1. Ba2AsBr (space group R-3m, no. 166): ML-r2SCAN+rVV10 effective mass of electrons 0.46 mₑ
2. Ni4O(OH)4F2 (space group P-1): ML-r2SCAN+U effective mass of electrons 0.72 mₑ
3. Hf<sub>4</sub>Cu<sub>3</sub>SrO<sub>12</sub> (space group Im-3, #204): ML-r2SCAN+rVV10 effective mass of electrons 7.4 mₑ
4. CaKRbO<sub>4</sub> (space group I4mm, #107): ML-r²SCAN effective mass of electrons 0.96 mₑ
5. C<sub>10</sub>H<sub>14</sub>Cd<sub>2</sub>Cl<sub>4</sub>CuN<sub>4</sub>O<sub>8</sub> (space group P-1, #2): ML-r2SCAN+rVV10 effective mass of electrons 32 mₑ
6. C<sub>7</sub>H<sub>8</sub>CuIN<sub>2</sub>O<sub>2</sub> (space group P-1, #2): ML-r2SCAN+rVV10 effective mass of electrons 5.8 mₑ
7. OsNaKO<sub>4</sub> (space group I-4, #82): ML-r²SCAN effective mass of electrons 7.0 mₑ
8. Mg5Sc2Cd6Se14 (space group C2/c): ML-r²SCAN effective mass of electrons 0.72 mₑ
9. Ag<sub>3</sub>Fe<sub>4</sub>I<sub>3</sub>Br<sub>3</sub>Cl<sub>9</sub> (space group P2<sub>1</sub>/m, #11): ML-r2SCAN+U+rVV10 effective mass of electrons 17.8 mₑ
10. SrPdO3 (space group Pbca): ML-r²SCAN effective mass of electrons 3.6 mₑ
11. TaFI2 (space group C2/m): ML-r2SCAN+rVV10 effective mass of electrons 1.94 mₑ
12. Zn<sub>2</sub>CdBeSe<sub>4</sub> (space group I-42m, #121): ML-r2SCAN+rVV10 effective mass of electrons 0.159 mₑ